Machine-learning estimates, not calculations

hexagonal CoSn(0001)/orthorhombic MoP2(010) by ML-r²SCAN+rVV10 -> work of separation 2.67 J/m²
hexagonal LaGa2(0001)/trigonal Li2CeP2(0001) by ML-r²SCAN+rVV10 (remark: this method failed a lab check: work of separation) -> work of separation 2.04 J/m²
tetragonal CoSn2(110)/monoclinic Co2Al9(001) by ML-r²SCAN+rVV10 -> work of separation 2.16 J/m²
Fm-3m LaMg3(100) on Pm-3n Mo3Ge(100) by ML-r²SCAN+rVV10 -> work of separation 2.72 J/m²
Pnma Pt2Ge3(100) on Fm-3m Co2FeGa(111) by ML-r²SCAN+rVV10 -> work of separation 4.17 J/m²
MoN(0001)–Fe(110) interface by ML-r²SCAN+rVV10 (remark: this method has passed no lab check, and failed one on pairs that react) -> work of separation 4.05 J/m²
InSe(0001) [P-6m2]/cubic Rb2PtCl6(100) by ML-r²SCAN+rVV10 -> work of separation 0.14 J/m²
SiO2(110) [I-42d]/tetragonal Ba2ZrS4(001) by ML-r²SCAN+rVV10 -> work of separation 1.84 J/m²
monoclinic ZnWO4(110)/orthorhombic PdF4(110) by ML-r²SCAN+rVV10 -> work of separation 1.21 J/m²
Fm-3m Al(111) on P6/mmm YCo5(0001) by ML-r²SCAN+rVV10 -> work of separation 4.69 J/m²
cubic Pd(100)/tetragonal Ni2B(101) by ML-r²SCAN+rVV10 -> work of separation 4.01 J/m²
orthorhombic Ir2Si(001)/rhombohedral KDyS2(0001) by ML-r²SCAN+rVV10 (remark: this method failed a lab check: work of separation) -> work of separation 0.46 J/m²